Values estimated by a neural network for possibly hypothetical materials (not first-principles results):

ML-r2SCAN run on TiNdRbO4 [R3c, rhombohedral] finished: bulk modulus = 85 GPa
ML-r2SCAN run on Co3Zn2Y2 [R-3m] finished: bulk modulus = 90 GPa
ML-r2SCAN run on GaHfRh2 [Fm-3m, cubic] finished: bulk modulus = 200 GPa
ML-r2SCAN+rVV10 run on Si16H22O14P4La2 [P-1, triclinic] finished: bulk modulus = 17 GPa
ML-r2SCAN+rVV10 run on HgSr5S6 [Pm-3m] finished: bulk modulus = 55 GPa
ML-r2SCAN run on Mo2Ga4Sr2RaO15 [Imm2, orthorhombic] finished: bulk modulus = 78 GPa
ML-r2SCAN run on Cr5Cu2La [Immm, orthorhombic] finished: bulk modulus = 80 GPa
ML-r2SCAN+rVV10 run on Rb3Fr3SeBr4 [P1, triclinic] finished: bulk modulus = 13 GPa
ML-r2SCAN run on BeZr8Mg2Hf4N9 [Ima2, orthorhombic] finished: bulk modulus = 182 GPa
ML-r2SCAN+rVV10 run on Eu4OBr6 [P63mc, hexagonal] finished: bulk modulus = 38 GPa
ML-r2SCAN run on La5Si3O [C2/m, monoclinic] finished: bulk modulus = 58 GPa
ML-r2SCAN run on Ra3SrNb2O9 [P-3m1] finished: bulk modulus = 115 GPa
ML-r2SCAN run on Ni2ScGe [Fm-3m, cubic] finished: bulk modulus = 150 GPa
ML-r2SCAN run on Sc3Ir2Cu [Cmmm] finished: bulk modulus = 147 GPa
ML-r2SCAN run on Pb6Pt2Pd3V [C2/m, monoclinic] finished: bulk modulus = 83 GPa
ML-r2SCAN run on CuSrSi2 [P21/m, monoclinic] finished: bulk modulus = 75 GPa
ML-r2SCAN run on AgLi4Ca [F-43m, cubic] finished: bulk modulus = 23 GPa
ML-r2SCAN+U run on InTiV2O6 [R3] finished: bulk modulus = 188 GPa
ML-r2SCAN+rVV10 run on In4Y2S9 [P-3c1, trigonal] finished: bulk modulus = 83 GPa
ML-r2SCAN run on RuCoLaP2 [I-4m2, tetragonal] finished: bulk modulus = 126 GPa
ML-r2SCAN run on Sn2CoHf [P-4, tetragonal] finished: bulk modulus = 100 GPa
ML-r2SCAN run on SnGaPt2La [P4/nmm, tetragonal] finished: bulk modulus = 120 GPa
ML-r2SCAN run on CsNa2As3H12 [P6222, hexagonal] finished: bulk modulus = 9 GPa
ML-r2SCAN run on In2Zn4S7 [P63/mmc, hexagonal] finished: bulk modulus = 62 GPa